# Estimates from a network trained on simulations (not first-principles results)

compound  method  n-type SBH [eV]
HfO$_2$(210) (polar orthorhombic hafnia type) covered by Zn(0001)  ML-r2SCAN+rVV10 with HSE06 band edges  2.3
rock salt-type KCl(110) covered by Au(001)  ML-r2SCAN+rVV10 with HSE06 band edges  3.4
Re(0001) on Cu2O(111) (cuprite structure)  ML-r2SCAN+rVV10 with HSE06 band edges  1.0
Pb-terminated tetragonal perovskite-type PbTiO$_3$(100) covered by Mo(110)  ML-r2SCAN+rVV10 with HSE06 band edges  0.7
cubic perovskite-type KTaO$_3$(110) covered by Pd(111)  ML-r2SCAN+rVV10 with HSE06 band edges  0.2
fluorite-type CaF$_2$(111) covered by Ga(010)  ML-r2SCAN+rVV10 with HSE06 band edges  3.9
zircon-type HfSiO$_4$(100) covered by Cu(001)  ML-r2SCAN+rVV10 with HSE06 band edges  2.5
Li-terminated γ-LiAlO2-type LiAlO$_2$(101) covered by Ta(110)  ML-r2SCAN+rVV10 with HSE06 band edges  1.6
Fe(110) on GaPO4(01−12) (berlinite structure)  ML-r2SCAN+rVV10 with HSE06 band edges  2.6
GeO$_2$(100) (rutile type) covered by Pd(001)  ML-r2SCAN+rVV10 with HSE06 band edges  0.0
rutile-type MgF$_2$(101) covered by Cd(0001)  ML-r2SCAN+rVV10 with HSE06 band edges  2.6
monazite-type LaPO$_4$(010) covered by Pd(001)  ML-r2SCAN+rVV10 with HSE06 band edges  4.2